Surrogate-model predictions

ML-HSE06 predicts that W at a Ga site beside Sb replacing a Ga atom in β-Ga2O3 [C2/m] (remark: shallow levels aren't counted) has a transition level below conduction band (+4/+3) of 2.48 eV.
ML-predicted HSE06 predicts that substitutional Al on the Si sublattice paired with a N_i interstitial in α-quartz SiO2 has a binding energy at E_F = mid-gap of 0.5 eV.
surrogate HSE06 gives the P_Si-V_C complex in 4H-SiC a complex binding energy with E_F at mid-gap of 0.88 eV.
ML-estimated HSE06 predicts that a complex of a Cd atom occupying a Hf site and a Sr atom occupying a Hf site in monoclinic HfO2 (remark: shallow levels aren't counted) has a transition level above valence band (-2/-4) of 2.13 eV.
ML-predicted HSE06 predicts that one Sr atom in place of a host Hf atom and substitutional Ca on the Hf site side by side in HfZrO4 [Pc] (an ordered alloy) has a binding energy for Ca_Hf(0) + Sr_Hf(+1) → Ca_Hf–Sr_Hf(+1) of 0.81 eV.
ML-predicted HSE06 gives one Sc atom in place of a host Zr atom as a nearest neighbour of an interstitial Na atom in monoclinic ZrO2 a E_B (neutral) of 5 eV.
ML-HSE06 gives the nearest-neighbour pair of substitutional Y on the Ga site and substitutional Be on the Ga site in wurtzite GaN a binding energy when E_F lies at the valence band's top of 0.36 eV.
ML-HSE06 predicts that the C_Al-Cr_i complex in w-AlN (remark: shallow levels aren't counted) has an energy of the +4/+3 transition above the valence band top of 0.1 eV.
ML-HSE06 predicts that Ag on Si's site next to Pt on Si's site in silicon has a binding energy for all-neutral constituents of 1.54 eV.
ML-estimated HSE06 predicts that B at a site normally held by Ge directly beside the Al-on-Ge substitution in rutile GeO2 has a binding energy when E_F lies at mid-gap of -0.3 eV.
surrogate HSE06 predicts that a complex of B substituting for Al and interstitial Be in alpha-Al2O3 [R-3c] (remark: shallow levels aren't counted) has a transition level above valence band (+2/0) of 5.44 eV.
surrogate HSE06 gives a nearest-neighbor pair of a lithium atom at an interstitial site and a W_Mo substitution in bulk 2H-MoS2 a complex binding energy with E_F at the valence band's top of -0.13 eV.
estimated HSE06 gives an extra H atom between lattice sites in the first coordination shell of W on the Zn sublattice in crystalline InGaZnO4, with Ga and Zn ordered in rows (remark: shallow levels aren't counted) an energy of the +3/+2 transition below the conduction band bottom of 0.59 eV.